Estimates for ideal, clean interfaces

P42/nmc ZrO2(100) on Pnma BaI2(101) was studied in ML-estimated r2SCAN+rVV10, where its work of separation per unit area equals 0.65 J/m^2.
SiO<sub>2</sub>(001) [P4<sub>3</sub>2<sub>1</sub>2] on CaMoO<sub>4</sub>(001) [I4<sub>1</sub>/a] was studied in ML-estimated r2SCAN+rVV10, where its work of separation per unit area equals 2.15 J/m^2.
I4/m Zr5Te4(110) on Pm-3m PbTiO3(100) was studied in ML-estimated r2SCAN+rVV10 (remark: this method failed a lab check: work of separation), where its work of separation per unit area equals 1.45 J/m^2.
Within ML-estimated r2SCAN+rVV10, CrN(100) [Fm-3m] on CaP(10-10) [P-62m] is found to have a work of separation per unit area of 1.55 J/m^2.
P6/mmm ThNi2(0001) on P63/mmc Mg(0001) was studied in ML-estimated r2SCAN+rVV10, where its work of separation per unit area equals 2.88 J/m^2.
Ti<sub>5</sub>Al<sub>2</sub>C<sub>3</sub>(0001) [R-3m] on Ir<sub>4</sub>Si<sub>5</sub>(001) [P2<sub>1</sub>/m] was studied in ML-estimated r2SCAN+rVV10, where its work of separation per unit area equals 4.55 J/m^2.
Within ML-estimated r2SCAN+rVV10, PrMg(100) [Pm-3m] on BaMoO<sub>3</sub>(110) [Pm-3m] is found to have a work of separation per unit area of 2.43 J/m^2.
HoAs(100) [Fm-3m] on Ag<sub>3</sub>PO<sub>4</sub>(110) [P-43n] was studied in ML-estimated r2SCAN+rVV10 (remark: this method failed a lab check: work of separation), where its work of separation per unit area equals 1.68 J/m^2.
Within ML-estimated r2SCAN+rVV10, C2/m Gd3BiO3(100) on I4/mmm Sr2ZnN2(001) is found to have a work of separation per unit area of 1 J/m^2.
Within ML-estimated r2SCAN+rVV10, Nb<sub>5</sub>Se<sub>4</sub>(110) [I4/m] on Sr<sub>3</sub>Ti<sub>2</sub>O<sub>7</sub>(001) [I4/mmm] (remark: this method failed a lab check: work of separation) is found to have a work of separation per unit area of 0.8 J/m^2.
Within ML-estimated r2SCAN+rVV10, Al(111) [Fm-3m] on TiAl(110) [P4/mmm] is found to have a work of separation per unit area of 2.67 J/m^2.
Within ML-estimated r2SCAN+rVV10, Pbam Ru5Si3(110) on Pm-3m TlBr(110) (remark: this method failed a lab check: work of separation) is found to have a work of separation per unit area of 1.28 J/m^2.